# Approximate values from a learned model for known or invented materials

With ML-r²SCAN+rVV10, we obtain for amorphous silicon-carbon (78 at.% Si and 22 at.% C, 2.531 g/cm3) (remark: a learned potential made the glass) a modulus of elasticity in tension of 156 GPa.
Calculations on amorphous Te0.64Ge0.21As0.15 with ML-r²SCAN+rVV10 (remark: a learned potential made the glass) yield a modulus of elasticity in tension of 20.2 GPa.